Output of a DFT surrogate for real and hypothetical materials (not first-principles results)

We ran ML-r²SCAN on In4CuAgAu2 [Im-3m, no. 229] and found that its Drude plasma frequency is 7.66 eV.
We ran ML-r²SCAN on U2Ag2Cr [P4/mbm, no. 127] and found that its Drude plasma frequency is 2.21 eV.
When BaMg2Ag [Cmcm, no. 63] is calculated with ML-r²SCAN, the Drude plasma frequency is 3.71 eV.
When La2Al10Zn3Cu2Mo5 [I4mm, no. 107] is calculated with ML-r²SCAN, the Drude plasma frequency is 2.57 eV.
We ran ML-r²SCAN on MnCuPdAl [F-43m] and found that its Drude plasma frequency is 7.26 eV.
When LaCa2Au2 [Cmc21, no. 36] is calculated with ML-r²SCAN, the Drude plasma frequency is 2.36 eV.
When SrCu2Zn [R-3m, no. 166] is calculated with ML-r²SCAN, the Drude plasma frequency is 6.16 eV.
When BaZn2Ca9 [I-4m2, no. 119] is calculated with ML-r²SCAN, the Drude plasma frequency is 2.07 eV.
We ran ML-r²SCAN on Ta3Ni3SnIr2 [I4mm, no. 107] and found that its Drude plasma frequency is 2.77 eV.
We ran ML-r²SCAN on IrGaZn5 [P1] and found that its Drude plasma frequency is 4.30 eV.
We ran ML-r²SCAN on Ni2CrIn [Pmmn, no. 59] and found that its Drude plasma frequency is 2.91 eV.
When Y12CuNi9Pd2 [P-43m, no. 215] is calculated with ML-r²SCAN, the Drude plasma frequency is 4.52 eV.
When SrLaZn2AgAs4Au [P-3m1, no. 164] is calculated with ML-r²SCAN, the Drude plasma frequency is 2.71 eV.
We ran ML-r²SCAN on YSr4Ni [C2/c, no. 15] and found that its Drude plasma frequency is 1.76 eV.
We ran ML-r²SCAN on LaEr5ScSn3P2 [P63/mcm, no. 193] and found that its Drude plasma frequency is 2.08 eV.
When Ba2Sb6Rh [Fm-3m] is calculated with ML-r²SCAN, the Drude plasma frequency is 3.68 eV.
We ran ML-r²SCAN on Zr2Rh [Cmcm, no. 63] and found that its Drude plasma frequency is 3.99 eV.
We ran ML-r²SCAN on LaFe4Ge12 [Im-3, no. 204] and found that its Drude plasma frequency is 1.71 eV.
We ran ML-r²SCAN on MnNbFe3Co2Ir5 [Cmmm] and found that its Drude plasma frequency is 3.63 eV.
We ran ML-r²SCAN on Li6Zn2InAu3 [Pnma, no. 62] and found that its Drude plasma frequency is 5.32 eV.
When Ag3Ti3S8 [R-3m, no. 166] is calculated with ML-r²SCAN, the Drude plasma frequency is 1.76 eV.
We ran ML-r²SCAN on YScNb2Ir [Pca21, no. 29] and found that its Drude plasma frequency is 2.84 eV.
When HfScTi6Ru8 [Pmmm] is calculated with ML-r²SCAN, the Drude plasma frequency is 4.60 eV.
We ran ML-r²SCAN on Sr4RhIr [C2/c, no. 15] and found that its Drude plasma frequency is 2.23 eV.